Output of a DFT surrogate (not simulated directly)

With ML-HSE06 + SOC, we obtain for Al0.8125Ga0.1875As0.6875P0.3125/Al0.5Ga0.5As0.5625P0.25Sb0.1875 on GaAs(110) (remark: this method failed a lab check) a valence-band edge of Al₀.₈₁₂₅Ga₀.₁₈₇₅As₀.₆₈₇₅P₀.₃₁₂₅ above that of Al₀.₅Ga₀.₅As₀.₅₆₂₅P₀.₂₅Sb₀.₁₈₇₅ of -0.52 eV.

With an ML model of a dielectric-dependent hybrid + SOC, we obtain for K0.5Na0.5TaO3/LaAl0.5Sc0.5O3 on NdGaO3(001) (remark: this method failed a lab check) a conduction-band edge of LaAl₀.₅Sc₀.₅O₃ above that of K₀.₅Na₀.₅TaO₃ of 2.59 eV.